Task: estimate the ML-r2SCAN+U result for NaMgFe(SeO₄)₃ in R3c.
Answer: estimated smallest valence-to-conduction band separation at the same k-point 2.8 eV